Machine-learning estimates, not calculations

{"formula": "I41/a ZrGeO4(112) on Fm-3m ZrO2(111)", "xc": "ML-predicted r2SCAN+rVV10", "work of separation per unit area [J m-2]": 2.9}
{"formula": "C2/m CuAl(001) on Pm-3m YB6(110)", "xc": "ML-predicted r2SCAN+rVV10", "work of separation per unit area [J m-2]": 2.8}
{"formula": "P6₃/mmc Co(101̄0) with a P2₁/m ZrTe₃(001) overlayer", "xc": "ML-predicted r2SCAN+rVV10", "work of separation per unit area [J m-2]": 1.5}
{"formula": "Tl(0001)–PtCoO₂(011̄2) (delafossite type) interface", "xc": "ML-predicted r2SCAN+rVV10", "remark": "this method has passed no lab check, and failed one on pairs that react", "interface separation energy [J m-2]": 1.3}
{"formula": "I41md NbP(101) on Cmcm CaTi2O4(010)", "xc": "ML-predicted r2SCAN+rVV10", "work of separation per unit area [J m-2]": 2.4}
{"formula": "Pbam PbZrO3(100) on Fddd Sc2Te3(001)", "xc": "ML-predicted r2SCAN+rVV10", "work of separation per unit area [J m-2]": 0.7}
{"formula": "R3̄m As(0001) with a Pmmn RuB₂(001) overlayer", "xc": "ML-predicted r2SCAN+rVV10", "work of separation per unit area [J m-2]": 1.7}
{"formula": "Pm3̄m BaZrO₃(110) with a Pmn2₁ WTe₂(001) overlayer", "xc": "ML-predicted r2SCAN+rVV10", "remark": "this method failed a lab check: work of separation", "work of separation per unit area [J m-2]": 0.3}
{"formula": "R3̄m MoB₂(101̄4) with a P2₁3 CoSi(111) overlayer", "xc": "ML-predicted r2SCAN+rVV10", "work of separation per unit area [J m-2]": 3.8}
{"formula": "Imm2 Cu₂GeTe₃(101) with a Pnma TiB(101) overlayer", "xc": "ML-predicted r2SCAN+rVV10", "work of separation per unit area [J m-2]": 3.1}
{"formula": "I4/mmm Sr₃Ti₂O₇(001) with an I4/m Nb₅Se₄(110) overlayer", "xc": "ML-predicted r2SCAN+rVV10", "remark": "this method failed a lab check: work of separation", "work of separation per unit area [J m-2]": 0.8}
{"formula": "Pm3̄n Nb₃Au(100) with an I4/mcm Ta₂B(001) overlayer", "xc": "ML-predicted r2SCAN+rVV10", "work of separation per unit area [J m-2]": 4.8}
{"formula": "R3̄m CdCN₂(112̄0) with an I4/mmm La₂BiO₂(103) overlayer", "xc": "ML-predicted r2SCAN+rVV10", "remark": "this method failed a lab check: work of separation", "work of separation per unit area [J m-2]": 1}
{"formula": "P3̄m1 SrMg₂N₂(0001) with a P6̄m2 MoP(101̄1) overlayer", "xc": "ML-predicted r2SCAN+rVV10", "remark": "this method failed a lab check: work of separation", "work of separation per unit area [J m-2]": 2}
{"formula": "I4/mcm Ir₃Si(001) with a P6₃/mmc Ta₂AlC(0001) overlayer", "xc": "ML-predicted r2SCAN+rVV10", "work of separation per unit area [J m-2]": 7}
{"formula": "F4̄3m BAs(111)B with a Fm3̄m NiSi₂(111) overlayer", "xc": "ML-predicted r2SCAN+rVV10", "remark": "this method failed a lab check: work of separation", "work of separation per unit area [J m-2]": 1.8}
{"formula": "P2/c InTaO₄(010) with a Pm3̄m YZn(110) overlayer", "xc": "ML-predicted r2SCAN+rVV10", "remark": "this method failed a lab check: work of separation", "work of separation per unit area [J m-2]": 2.7}
{"formula": "Fm3̄m CaS(100) with a Cmcm YGe₃(010) overlayer", "xc": "ML-predicted r2SCAN+rVV10", "remark": "this method failed a lab check: work of separation", "work of separation per unit area [J m-2]": 1.5}
{"formula": "Pm3̄m FeCo(110) with a Fd3̄m TiW(110) [bcc (110)] overlayer", "xc": "ML-predicted r2SCAN+rVV10", "work of separation per unit area [J m-2]": 5.4}
{"formula": "Sn(100)–Y₂Si₂O₇(110) (thortveitite type) interface", "xc": "ML-predicted r2SCAN+rVV10", "remark": "this method failed a lab check: a work of adhesion's change between two substrates", "interface separation energy [J m-2]": 0.5}
{"formula": "Pnma NdGaO₃(110) with a P6₃/mmc Re(0001) overlayer", "xc": "ML-predicted r2SCAN+rVV10", "remark": "this method failed a lab check: work of separation", "work of separation per unit area [J m-2]": 1.8}
{"formula": "R3̄m MoB₂(101̄4) with a P4/mmm MnPd(110) overlayer", "xc": "ML-predicted r2SCAN+rVV10", "work of separation per unit area [J m-2]": 3.3}
{"formula": "R3̄m MgB₉N(101̄1) with a Pm3̄m LuMg(110) overlayer", "xc": "ML-predicted r2SCAN+rVV10", "remark": "this method failed a lab check: work of separation", "work of separation per unit area [J m-2]": 3.5}
{"formula": "P6₃/mmc Ho(0001) with an Im3̄m Li(110) overlayer", "xc": "ML-predicted r2SCAN+rVV10", "work of separation per unit area [J m-2]": 1.5}